Neural-network predictions (not simulated directly).

ML-r2SCAN+rVV10 and r2SCAN run on Li7Zr7Ag28BiSe30 (P21/m) finished: maximum IR mode intensity = 772 km/mol